Rough figures, taken from calculations and perturbed at random

1. wurtzite GaN in P63mc, C_Ga-V_Ga complex: approximate HSE06 binding energy (positive if they attract) (C_Ga(+1) + v_Ga(0) → C_Ga–v_Ga(+1)) 1.22 eV
2. HfO2, interstitially diffusing F with charge -1, polar orthorhombic: approximate r2SCAN diffusion barrier (along [1 0 0]) 0.91 eV
3. Hf0.5Zr0.5O2 in hafnia's polar orthorhombic form, with Hf and Zr in alternate (001) planes, F on O's site next to Sr on Hf's site: approximate HSE06 fixed-charge binding energy (q = -1) 0.53 eV
4. monoclinic ZrO2, nearest-neighbour configuration of Cl at a site normally held by O and one Si atom in place of a host Zr atom: approximate HSE06 (remark: the host may rearrange around Cl_O–Si_Zr(+3)) binding energy (attraction positive) for Cl_O(+2) + Si_Zr(+1) → Cl_O–Si_Zr(+3) 1.18 eV
5. 4H-SiC in P63mc, complex of substitutional Ga on the Si sublattice and N in place of one C atom: approximate HSE06 pair binding energy for a Fermi level at the valence band's top 0.92 eV
6. diamond (C), complex of an empty C lattice site and one Ge atom in place of a host C atom at nearest-neighbour separation: approximate HSE06 binding energy of the pair in charge state +1 5.64 eV
7. α-quartz SiO2, B on Si's site next to Ge on Si's site: approximate HSE06 +1/0 level, VBM-referenced 0.47 eV
8. wurtzite AlN, substitutional Ge on the Al site and substitutional Ti on the Al site on neighbouring sites: approximate HSE06 thermodynamic -1/-2 level above the valence band 5.53 eV
9. hexagonal La2O3, Ti interstitial in the +4 charge state: approximate r2SCAN (remark: The lowest form's or the saddle's largest moves, in the smaller cell and then in HSE06, add up to over 0.8 Å, so HSE06's value is less sure) diffusion barrier (within the (0 0 1) plane) 1.29 eV
10. c-BN, 1NN complex of a single O atom replacing N with the C_B substitutional defect: approximate HSE06 E_B (neutral) 2.83 eV
11. sapphire (Al2O3), Ca on Al's site next to interstitial H: approximate HSE06 E(0/-2) − E_VBM 6.73 eV
12. GeO2 in P42/mnm, Ti_Ge–V_Ge complex [-4], rutile: approximate r2SCAN rate-limiting migration barrier (along [0 0 1]) 3.53 eV